Estimates, from a fitted model

Likewise, GaSe4Cl4 [Pca21] possesses an ML-estimated volume per atom of 28.7 Å³.
Panel (b): Ba0.03Zn0.97Cu2SiS4, room-temperature ML-estimated band gap E_g 3.29 eV.